Surrogate-model predictions for known or invented materials (not calculations)

With ML-DFT (r2SCAN), we obtain for a (011)-oriented In<sub>8</sub>Sb(PF<sub>6</sub>)<sub>7</sub>F<sub>6</sub> surface in P-1 a surface energy per unit area of 0.06 J/m2.
With ML-r2SCAN with HSE06 band edges, we obtain for Sc vacancy in Co2Sc2O7 in Fd-3m (remark: further charges may be stable) a (+/0) thermodynamic transition level above the valence band edge of 0.92 eV.
Calculations on BaYV<sub>2</sub>Ag<sub>2</sub>S<sub>6</sub> in C2/m with ML-DFT (r2SCAN) yield an estimated band gap E<sub>g</sub> of 0.03 eV.
Calculations on BePtS<sub>2</sub> in P-42<sub>1</sub>m with ML-r2SCAN and HSE06 yield an ε<sub>inf</sub> of 7.60.